Estimates for ideal, clean interfaces

{"formula": "film of orthorhombic SrZnO2(100) on antifluorite Li2O(111)", "xc": "ML-estimated r²SCAN+rVV10", "work of separation (WoS) [J/m^2]": 0.9}
{"formula": "film of tetragonal Ba2Nb5O9(001) on tetragonal TaAs(001)", "xc": "ML-estimated r²SCAN+rVV10", "work of separation (WoS) [J/m^2]": 2.5}
{"formula": "film of cubic SrMg(100) on hexagonal InGaO3(11-20)", "xc": "ML-estimated r²SCAN+rVV10", "remark": "this method failed a lab check: work of separation", "work of separation (WoS) [J/m^2]": 3.2}
{"formula": "film of cubic K2Pt(111) on rhombohedral TlSbTe2(0001)", "xc": "ML-estimated r²SCAN+rVV10", "work of separation (WoS) [J/m^2]": 0.6}
{"formula": "R-3c LaCuO3(11-20) on C2/m AlNbO4(20-1)", "xc": "ML-estimated r²SCAN+rVV10", "remark": "this method failed a lab check: work of separation", "work of separation (WoS) [J/m^2]": 0.9}
{"formula": "film of orthorhombic Ru2Si(001) on orthorhombic Ta3N5(001)", "xc": "ML-estimated r²SCAN+rVV10", "remark": "this method failed a lab check: work of separation", "work of separation (WoS) [J/m^2]": 2.4}
{"formula": "In(101) in contact with Si-ended Mo3Si(110)", "xc": "ML-estimated r²SCAN+rVV10", "remark": "this method has passed no lab check, and failed one on pairs that react", "interfacial cleavage energy [J/m^2]": 1.5}
{"formula": "P213 PdGa(111) on P63/mmc Dy(0001)", "xc": "ML-estimated r²SCAN+rVV10", "work of separation (WoS) [J/m^2]": 3.5}
{"formula": "film of rhombohedral HgIn(01-12) on Heusler Co2MnSn(111)", "xc": "ML-estimated r²SCAN+rVV10", "work of separation (WoS) [J/m^2]": 2.6}
{"formula": "film of cubic BaSnO3(110) on tetragonal NdOBr(001)", "xc": "ML-estimated r²SCAN+rVV10", "work of separation (WoS) [J/m^2]": 0.7}
{"formula": "P-3m1 TiTe2(0001) on I4/mmm KrF2(101)", "xc": "ML-estimated r²SCAN+rVV10", "remark": "this method failed a lab check: work of separation", "work of separation (WoS) [J/m^2]": 0.4}
{"formula": "Fm-3m Cu(110) on Pm-3m Ni3Ge(110)", "xc": "ML-estimated r²SCAN+rVV10", "work of separation (WoS) [J/m^2]": 4.9}
{"formula": "film of tetragonal NbPd3(001) on hcp Os(10-10)", "xc": "ML-estimated r²SCAN+rVV10", "work of separation (WoS) [J/m^2]": 5.9}
{"formula": "film of rhombohedral PtTe(0001) on tetragonal Sr4As2O(001)", "xc": "ML-estimated r²SCAN+rVV10", "remark": "this method failed a lab check: work of separation", "work of separation (WoS) [J/m^2]": 0.8}
{"formula": "film of orthorhombic ScSi(010) on B27-TiB(101)", "xc": "ML-estimated r²SCAN+rVV10", "work of separation (WoS) [J/m^2]": 2.9}
{"formula": "film of cubic Laves phase PrPt2(100) on orthorhombic IrGe(011)", "xc": "ML-estimated r²SCAN+rVV10", "work of separation (WoS) [J/m^2]": 3.2}